These calculated values have been blurred a little, so none is exact.

What does approximate r2SCAN give for the energy of the lowest-lying structure found with net charge -1 and pair distance 4.83 Å, referenced to the closest pair of the fluorine-zinc pair (FO–ZnSn) in rutile tin dioxide (P42/mnm, #136)? 0.66 eV.
The approximate r2SCAN result for the energy of the lowest-lying structure found with net charge -2 and pair distance 3.76 Å, referenced to the closest pair of the boron-nitrogen pair (BSi–NO) in sinoite (disilicon dinitride oxide) is about -0.48 eV.
Result for the aluminum-fluorine pair (AlSi–FO) in α-quartz silica (P3221, #154), approximate r2SCAN level, energy of the lowest-lying structure found with net charge 0 and pair distance 3.62 Å, referenced to the closest pair: about 1.48 eV.
The short answer is that the approximate r2SCAN energy of the lowest-lying structure found with net charge -3 and pair distance 4.37 Å, referenced to the closest pair for the yttrium-vacancy pair (YAl–VAl) in wurtzite aluminum nitride (P63mc, #186) (remark: Y_Al–v_Al can rearrange into a lower defect) is about 0.52 eV.
In this work, the energy of the lowest-lying structure found with net charge -2 and pair distance 4.45 Å, referenced to the closest pair for the indium-nitrogen pair (InHf–NO) in monoclinic hafnium oxide at the approximate r2SCAN level is 0.10 eV.
Approximate r2SCAN energy of the lowest-lying structure found with net charge 0 and pair distance 5.44 Å, referenced to the closest pair for the silver-chlorine pair (AgCd–ClTe) in zinc blende cadmium telluride: about 0.46 eV.
Within the approximate r2SCAN approximation, the energy of the lowest-lying structure found with net charge -2 and pair distance 4.0 Å, referenced to the closest pair for the aluminum-nitrogen pair (AlSi–NO) in sinoite (disilicon dinitride oxide) takes the value about -1.3 eV.
Q: What is the approximate r2SCAN energy of the lowest-lying structure found with net charge 0 and pair distance 4.57 Å, referenced to the closest pair for the strontium-vacancy pair (SrZr–VO) in baddeleyite (zirconia)? A: about 0.99 eV.
Turning to the boron-boron pair (BC–BSi) in 4H-silicon carbide (P63mc, #186), the approximate r2SCAN energy of the lowest-lying structure found with net charge -2 and pair distance 3.61 Å, referenced to the closest pair amounts to -0.21 eV.
With the approximate r2SCAN functional, the energy of the lowest-lying structure found with net charge -1 and pair distance 4.9 Å, referenced to the closest pair for the beryllium-nitrogen pair (BeIn–NP) in cubic indium phosphide (F-43m, #216) works out to 0.13 eV.
System: the fluorine-nitrogen pair (FO–NO) in cubic yttrium oxide; functional: approximate r2SCAN; energy of the lowest-lying structure found with net charge 0 and pair distance 3.93 Å, referenced to the closest pair: -0.17 eV.
